According to ML-DFT-HSE06, MgCd3S4 in P-4m2 has an estimated band gap of 2.65 eV.

At the ML-DFT-r2SCAN level, F8Li5Na2OTl in Pm shows an electron effective mass of 0.79 m_e.

At the ML-DFT-r2SCAN level, InIrMg2 in P6_3/mmc shows a shear modulus of 31.1 GPa.

According to ML-DFT-r2SCAN, BaGa5Mn24Sn2Ti21 in P4mm has an estimated band gap of 0.00 eV.